Approximate values: calculated results with some random noise added.

Here the migration energy (E_m) for three-dimensional transport for tin interstitial migration in ZnTe (F-43m, No. 216, zinc-blende, neutral) is given by approximate HSE06 as about 0.22 eV.
Density functional theory with approximate HSE06 puts the metastable (3+/2+) defect level below the bottom of the conduction band for yttrium at the tin position neighboring a vacancy on the oxygen sublattice in α-SnO (P4/nmm, No. 129) (remark: Y_Sn–v_O(+3) has rearranged away from the named sites) at 0.28 eV.
Note that the approximate HSE06 ΔE_seg (bulk Si → interface) for Se_Si at the GaP/Si(001) heterointerface (1.69×10¹⁴ per cm²) is -0.16 eV.
The ΔE_seg (bulk Si → interface) for H_i at the Ge/Si(001) heterointerface (1.69×10¹⁴ per cm²), according to approximate HSE06, is about -0.07 eV.
The binding energy of the complex for neutral pair from neutral constituents (positive means attraction) that approximate HSE06 assigns to magnesium at the silicon position neighboring sulfur at the carbon position in 4H-SiC is about 5.94 eV.
For Fm-3m KI(110) on Pa-3 PtAs2(110), we find the approximate r2SCAN+rVV10 work of separation per unit area to be about 0.69 J/m2.
The valence band offset (Mo0.5W0.5S2 relative to BN) that approximate r2SCAN+rVV10 with HSE06 band edges assigns to a bilayer with BN on top of Mo0.5W0.5S2 (remark: this method failed a lab check: barrier for holes) is about 0.61 eV.
Property: (2+/-) defect level below the bottom of the conduction band; system: N on O's site next to Si on Hf's site in HfZrO4 (Pc, an ordered alloy); approximate HSE06 value: about 2.92 eV.
For Be substituting for Al, Ga or In at the In0.5Al0.5P/In0.5Ga0.5P(001) interface (1.55×10¹⁴ per cm²), the ΔE_seg (In0.5Ga0.5P bulk → interface) expected from approximate r2SCAN is 0.0 eV.
The approximate HSE06 data give the binding energy of the complex for (Y_La–Y_La)^+ from Y_La^0 + Y_La^+ (positive means attraction) for Y on La's site next to Y on La's site in hexagonal La2O3 (P-3m1) as about 0.42 eV.
Checked the approximate r2SCAN binding energy of the complex for (C_Ga–Si_Ga)^2+ from C_Ga^+ + Si_Ga^+ (positive means attraction) for C on Ga's site next to Si on Ga's site in wurtzite GaN (P63mc) and got about -0.22 eV.
The n-type Schottky barrier height obtained with approximate r2SCAN with HSE06 band edges for a NbAu2 contact to GaAs (110) (remark: this method failed its lab check) is about 0.87 eV.
If you need the binding energy of the complex for (La_Hf–H_i)^0 from La_Hf^- + H_i^+ (positive means attraction) for La on Hf's site next to interstitial H in HfO2 (Pca21), approximate r2SCAN gives -0.11 eV.
[approximate HSE06] The binding energy of the complex for neutral pair from neutral constituents (positive means attraction) for Ca on Al's site next to Zr on Al's site in alpha-Al2O3 (R-3c) is about 6.0 eV.
Note that the approximate r2SCAN barrier to migration in the [1 0 -1] direction for V_Ti-mediated Ga_Ti diffusion in TiSi2 (Fddd, No. 70, C54) is about 3.51 eV.
For the metastable (-/2-) defect level above the top of the valence band for indium at the hafnium position neighboring yttrium at the hafnium position in monoclinic HfO2 (P21/c, No. 14), the approximate r2SCAN value is 0.1 eV.
[approximate r2SCAN+rVV10] The work of separation per unit area for Ama2 Sr2SnS4(100) on R-3 Zn2SiO4(11-20) is 0.86 J/m2.
